Neural-network predictions for possibly hypothetical materials (not simulated directly).

ML-r²SCAN run on Al₂O₉RaTc₂Te [No. 15], 300 K finished: κL,c = 2.4 W m⁻¹ K⁻¹
ML-r²SCAN run on thallium copper technetium oxide TlCuTc₂O₈ [No. 12], 300 K finished: κL,c = 0.6 W m⁻¹ K⁻¹